Machine-learning estimates, not calculations

Crystal  Symmetry  Case  Theory  Remark  Result
wurtzite aluminum nitride  -  Ti on the Al site complexed with Ba on the Al site (TiAl–BaAl)  ML-HSE06 hybrid DFT  -  binding energy (positive if they attract) (Ba_Al(-1) + Ti_Al(-1) → Ba_Al–Ti_Al(-2)) -0.26 eV
monoclinic hafnia  -  Cu in an interstitial position complexed with Al on the Hf site (Cu_{i}–Al_{Hf})  ML-predicted HSE06 hybrid DFT  -  binding energy (positive if they attract) (Al_Hf(-1) + Cu_i(-1) → Al_Hf–Cu_i(-2)) 0.47 eV
h-boron nitride  -  Re on the B site complexed with Ag on the B site (ReB–AgB)  surrogate HSE06 hybrid DFT  shallow levels aren't counted  transition level below conduction band (+2/+1) 5.11 eV
θ-aluminum oxide  C2/m  interstitial N diffusion, 3+ charge state  ML-r2SCAN meta-GGA  -  migration barrier 1.16 eV
HfSiO4  I41/amd  F on O's site next to Y on Hf's site  ML-estimated HSE06 hybrid DFT  -  binding energy (positive if they attract) (F_O(+1) + Y_Hf(-1) → F_O–Y_Hf(0)) 0.65 eV
silicon-I  -  substitutional Cl impurity complexed with a substitutional Au impurity (ClSi–AuSi)  ML-estimated HSE06 hybrid DFT  -  binding energy (positive if they attract) (Fermi level at the valence band's top) 1.69 eV
bulk 2H-molybdenum disulphide  P63/mmc  interstitial O diffusion, neutral charge state  ML-HSE06 hybrid DFT  -  migration barrier 1.43 eV
4H-silicon carbide  P63mc  Sc on the Si site complexed with Ag on the C site (ScSi–AgC)  ML-HSE06 hybrid DFT  -  binding energy (positive if they attract) (Fermi level at the conduction band's bottom) -0.92 eV
cubic scandia  Ia-3  Na in an interstitial position complexed with N on the O site (Na_{i}–N_{O})  surrogate HSE06 hybrid DFT  -  binding energy (positive if they attract) (N_O(+4) + Na_i(+1) → N_O–Na_i(+5)) -0.69 eV
monoclinic zirconium dioxide  -  Li in an interstitial position complexed with Mg on the Zr site (Li_{i}–Mg_{Zr})  estimated HSE06 hybrid DFT  -  binding energy (positive if they attract) (Fermi level at mid-gap) 1.08 eV
diamond-cubic carbon  Fd-3m  interstitial As diffusion, 1+ charge state  surrogate HSE06 hybrid DFT  -  migration barrier 4.1 eV
HZO  Pc  Na in an interstitial position complexed with Li in an interstitial position (Na_{i}–Li_{i}), ordered alloy  ML-HSE06 hybrid DFT  shallow levels aren't counted  transition level above valence band (+2/0) 4.98 eV